ML estimates for real and hypothetical materials.

| formula | symmetry | system | theory | remark | result |
|---|---|---|---|---|---|
| sillenite Bi12SiO20 (110) | - | from the bulk band edges | ML-r2SCAN | - | valence band maximum below the vacuum level 5.64 eV |
| CuCd | Pmma, orthorhombic | - | ML-r2SCAN | - | shear modulus 32.3 GPa |
| Ba8SbP3N12 | P-1, triclinic | - | ML-HSE06 | - | predicted band gap Eg 2.59 eV |
| C | P63/mmc | dilute Hf solute | ML-r2SCAN+rVV10 | - | dissolution energy from the elemental solute 5.04 eV |
| Ca3Si2AsP3 | I-4m2, tetragonal | - | ML-r2SCAN | - | average LTC at room temperature excluding isotope scattering, from r2SCAN Boltzmann transport calculations 3.9 W m-1 K-1 |
| interface between crystalline ScTaN2 and amorphous zirconia, interfacial oxygen 2 nm⁻² | - | - | ML-r2SCAN | a learned potential made the glass | unrelaxed W_sep 4.21 J m⁻² |
| Ce2Zr5Sn3O20 | P21, monoclinic | - | ML-r2SCAN | - | static dielectric constant κ 24.9 |
| Bi3ScTi3O12 | Pc, monoclinic | - | ML-r2SCANh | - | static dielectric constant κ 64.2 |
| CaGeSb2 | I-42d | (110) surface | ML-r2SCAN+rVV10 | - | valence band maximum below the vacuum level 4.30 eV |
| C26H32Br2Se2 | P-1, triclinic | - | ML-r2SCAN+rVV10 | - | predicted band gap Eg 2.71 eV |
| a-Bi-Zr-Zn-O (cation ratio Bi:Zr:Zn = 65:26:9) | - | - | ML-r2SCAN+rVV10 | a learned potential made the glass | energy of formation ΔEf -2.01 eV per atom |
| rhodium germanide contact on silicon (111) | - | - | ML-r2SCAN with HSE06 band edges | this method failed a lab check | electron injection barrier 0.60 eV |
| β-(AlxGa1−x)2O3 (x = 0.25)/β-Al1.25In0.25Ga0.5O3 heterojunction, coherently strained to (010)-oriented β-Al0.25Ga1.75O3 | - | - | an ML model of a dielectric-dependent hybrid + spin-orbit coupling | this method failed a lab check | valence band offset ΔEv (positive if lower in β-Al1.25In0.25Ga0.5O3) 0.21 eV |
| Ba5Si2Bi | I4/mcm | - | ML-r2SCAN | - | shear modulus 16.5 GPa |
| Ba3SnH2 | R3m, rhombohedral | - | ML-r2SCAN | - | heat of formation -0.59 eV per atom |
| WScGe2 | Pmma, orthorhombic | - | ML-r2SCAN | - | predicted band gap Eg 0.00 eV |
| orthorhombic Sr2SnS4 (010)/4H silicon carbide (10-10) junction | - | - | ML-r2SCAN+rVV10 | this method failed a lab check | ideal work of separation 1.39 J m⁻² |
| Ho3ON (100) | Pm-3m, cubic | - | ML-r2SCAN+rVV10 | - | specific surface energy 1.15 J m⁻² |
| PuS2 | P21/c, monoclinic | - | ML-r2SCAN+rVV10 | - | predicted band gap Eg 0.05 eV |
| a-Si24.4Sr17O43.9N14.6 | - | - | ML-r2SCAN+rVV10 | a learned potential made the glass | Young's modulus of elasticity 80 GPa |
| YZn4Ge2 | R-3m, rhombohedral | - | ML-r2SCAN | - | bulk modulus 80 GPa |
| RbTaS2 | P63/mmc, hexagonal | - | ML-r2SCAN | - | static dielectric constant κ 11.8 |
| Ba6Mo2PdAg | I4mm, tetragonal | - | ML-r2SCAN | - | plasma frequency 2.01 eV |
| Sr9As4S15 | R3m | - | ML-r2SCAN+rVV10 | - | heat of formation -1.68 eV per atom |
| SrRuSi | P4/nmm, tetragonal | - | ML-r2SCAN+rVV10 | - | heat of formation -0.63 eV per atom |
| TiNb2C2 | R-3m, rhombohedral | - | ML-r2SCAN+rVV10 | - | bulk modulus 243 GPa |
| In0.3125Ga0.6875As/In0.5625Al0.4375As on In0.3125Ga0.6875Sb(001) | - | - | ML-HSE06 + spin-orbit coupling | this method failed a lab check | conduction band offset ΔEc (positive if lower in In0.3125Ga0.6875As) 0.50 eV |
| tungsten disilicide (110)–1L-Sb2Te3 interface | - | - | ML-r2SCAN+rVV10 with HSE06 band edges | this method failed a lab check | electron injection barrier -0.22 eV |
| Ca4SeS3 | Pm-3m | interstitial Ca, in the growth that favours it most | ML-r2SCAN+rVV10 with HSE06 band edges | further charges may be stable | defect formation energy E^f for a mid-gap Fermi level 1.96 eV |
| Li18NbTlIn2O18 | P21, monoclinic | - | ML-r2SCAN | - | effective mass of a hole (m*h) 5.0 mₑ |
| Sr2Ag2Cu | Immm, orthorhombic | - | ML-r2SCAN | - | heat of formation -0.16 eV per atom |
| Ca3WN4 | Cm, monoclinic | - | ML-HSE06 | - | heat of formation -1.02 eV per atom |